Estimated by a model fitted to DFT

{"compound": "sinoite (Si2N2O)", "system": "(V_{O}–V_{N}) defect complex", "method": "estimated DFT-HSE06", "binding energy Eb (Fermi level at the conduction band minimum, energy released on pairing) [eV]": -0.02}